These calculated values have been blurred a little, so none is exact

InGaZnO4 [P2/m], Li on Zn's site next to N on O's site, an ordered alloy by approximate HSE06 -> charge-state transition level (+3/-1) referenced to the VBM 1.93 eV
wurtzite gallium(III) nitride, defect pair of a P-on-N substitution and a Ga vacancy by approximate HSE06 (remark: P_N–v_Ga can rearrange into a lower defect) -> charge-state transition level (-1/-2) referenced to the VBM 2.34 eV
monoclinic hafnium dioxide, defect pair of a Nb-on-Hf substitution and F in an interstitial position by approximate HSE06 (remark: Nb_Hf–F_i can rearrange into a lower defect) -> charge-state transition level (-1/-2) referenced to the VBM 4.8 eV
dicopper oxide (Cu$_2$O) [Pn-3m, No. 224], defect pair of a Zn-on-Cu substitution and a Zn-on-Cu substitution by approximate HSE06 -> charge-state transition level (+2/+1) referenced to the VBM 0.81 eV